At the ML-r2SCAN+rVV10 level, Sr$_{2}$MgAsP [Cmc2$_{1}$, #36] shows a shear modulus of 30.3 GPa.
At the ML-r²SCAN level, Zr3Sc2FeCo [I4/mmm] shows a shear modulus of 44.6 GPa.
According to ML-r²SCAN, Ca$_{2}$YGa$_{8}$ [Immm, #71] has a shear modulus of 36.1 GPa.
According to ML-r²SCAN, SrAl$_{9}$ZrO$_{15}$(LaO$_{3}$) [P6$_{3}$, #173] has a shear modulus of 101 GPa.
At the ML-r²SCAN level, Hf$_{2}$Mo$_{3}$N$_{6}$ [P6$_{3}$/mcm, #193] shows a shear modulus of 147 GPa.
At the ML-r²SCAN level, Ba$_{2}$Ga$_{2}$O$_{5}$ [Pbca, #61] shows a shear modulus of 33.7 GPa.
According to ML-r2SCAN+rVV10, BeGeF$_{4}$ [Pnma, #62] has a shear modulus of 14.7 GPa.
According to ML-r²SCAN, Y$_{6}$RuNi$_{5}$ [Immm, #71] has a shear modulus of 38.7 GPa.
According to ML-r²SCAN, CaCo$_{2}$GeSi [I4mm, #107] has a shear modulus of 80 GPa.
At the ML-r²SCAN level, Sc3Ag3Au2 [I-42m] shows a shear modulus of 37.0 GPa.
According to ML-r2SCAN+rVV10, MnH2S2 [C2/m] has a shear modulus of 15.6 GPa.
According to ML-r²SCAN, KHg$_{2}$F$_{8}$ [P$\bar{1}$, #2] has a shear modulus of 8.9 GPa.
At the ML-r²SCAN level, BeAlF5 [C2/c] shows a shear modulus of 48.6 GPa.
According to ML-r²SCAN, CoCu$_{3}$Al$_{4}$ [P4/mmm, #123] has a shear modulus of 71 GPa.
At the ML-r²SCAN level, BaCaAg$_{2}$Zn$_{2}$ [P$\bar{3}$m1, #164] shows a shear modulus of 12.3 GPa.
At the ML-r2SCAN+U level, Be$_{19}$CrO$_{20}$ [P$\bar{4}$m2, #115] shows a shear modulus of 148 GPa.
According to ML-HSE, As4Mn3SmO12 [C2] has a shear modulus of 27.7 GPa.
According to ML-r2SCAN+U+rVV10, MnZr$_{2}$F$_{12}$ [P2$_{1}$, #4] has a shear modulus of 28.1 GPa.
At the ML-r²SCAN level, NiPt$_{3}$S$_{4}$ [R$\bar{3}$m, #166] shows a shear modulus of 37.3 GPa.
According to ML-r²SCAN, Ga$_{3}$Te$_{2}$ [R$\bar{3}$m, #166] has a shear modulus of 20.6 GPa.
At the ML-r²SCAN level, Li$_{2}$MnCo$_{5}$B$_{9}$ [I4/mmm, #139] shows a shear modulus of 109 GPa.
At the ML-r²SCAN level, SrMg$_{2}$(TeO$_{3}$)$_{3}$ [P2$_{1}$, #4] shows a shear modulus of 27.5 GPa.
According to ML-r²SCAN, Fe2Co4Ga2C [I4/mmm] has a shear modulus of 86 GPa.
At the ML-r²SCAN level, V$_{3}$Fe$_{2}$InN [P2/m, #10] shows a shear modulus of 81 GPa.